Estimated by a model fitted to DFT

| Formula | Space group | System | Functional | Result |
|---|---|---|---|---|
| α-quartz silica | - | Na at an interstitial site paired with F at an interstitial site | estimated HSE06 | binding energy (positive if they attract) (F_i(0) + Na_i(+1) → F_i–Na_i(+1)) 0.25 eV |
| monoclinic zirconia | - | Mn replacing Zr paired with Cu replacing Zr | surrogate HSE06 | binding energy (positive if they attract) (Cu_Zr(-2) + Mn_Zr(-2) → Cu_Zr–Mn_Zr(-4)) -0.23 eV |
| beta-Ga2O3 | C2/m | S on O's site next to interstitial N | surrogate HSE06 | binding energy (positive if they attract) (Fermi level at the host's own trapped hole's level) -1.26 eV |
| rutile GeO2 | P42/mnm | Si on O's site next to Zn on Ge's site | surrogate HSE06 | binding energy (positive if they attract) (Fermi level at the valence band's top) 3.43 eV |
| o-hafnium oxide | Pca21 | Mn at an interstitial site paired with Be replacing Hf | surrogate HSE06 | binding energy (positive if they attract) (Be_Hf(-2) + Mn_i(-2) → Be_Hf–Mn_i(-4)) 0.17 eV |
| diamond cubic Si | Fd-3m | Pd on Si's site next to interstitial Ni | surrogate HSE06 | binding energy (positive if they attract) (Pd_Si(-1) + Ni_i(0) → Pd_Si–Ni_i(-1)) 0.53 eV |
| 2H-molybdenum disulfide | - | Cu at an interstitial site paired with Mg replacing Mo | estimated HSE06 | binding energy (positive if they attract) (Mg_Mo(-3) + Cu_i(+1) → Mg_Mo–Cu_i(-2)) 1.67 eV |
| alpha-alumina | - | Si replacing Al paired with I replacing O | surrogate HSE06 | binding energy (positive if they attract) (Fermi level at the valence band's top) -0.96 eV |
| monoclinic ordered Hf0.5Zr0.5O2 | Pc | native O interstitial paired with Re replacing Zr, ordered alloy | ML-predicted HSE06 | binding energy (positive if they attract) (Fermi level at the host's own trapped hole's level) -1.11 eV |
| cubic indium phosphide | F-43m | Fe at an interstitial site paired with a P vacancy | estimated HSE06 | binding energy (positive if they attract) (v_P(+1) + Fe_i(+1) → v_P–Fe_i(+2)) 0.56 eV |
| w-aluminum nitride | - | Be at an interstitial site paired with Sc replacing Al | ML-predicted HSE06 | binding energy (positive if they attract) (Fermi level at mid-gap) 0.36 eV |
| h-boron nitride | P63/mmc | Mn at an interstitial site paired with Zn replacing B | ML-predicted HSE06 | binding energy (positive if they attract) (Zn_B(-1) + Mn_i(+1) → Zn_B–Mn_i(0)) 2 eV |
| 4H-silicon carbide | P63mc | Si vacancy paired with Y replacing C | ML-predicted HSE06 | binding energy (positive if they attract) (Fermi level at the valence band's top) 5.04 eV |
| hexagonal lanthanum oxide | - | F at an interstitial site paired with Ag replacing La | surrogate HSE06 | binding energy (positive if they attract) (Ag_La(0) + F_i(+1) → Ag_La–F_i(+1)) 0.95 eV |
| anatase (titanium dioxide) | - | Co at an interstitial site paired with Ga replacing Ti | ML-estimated HSE06 | binding energy (positive if they attract) (Ga_Ti(-1) + Co_i(+1) → Ga_Ti–Co_i(0)) 0.25 eV |
| InGaZnO4 | P2/m | Al on In's site next to Mg on In's site, an ordered alloy | ML-predicted HSE06 | binding energy (positive if they attract) (Al_In(0) + Mg_In(-1) → Al_In–Mg_In(-1)) 0 eV |